Values estimated by a neural network:

tetragonal SnBr2O6Cl2 (I4/mcm) / ML-r²SCAN+rVV10 / distance to the next conduction band 0.15 eV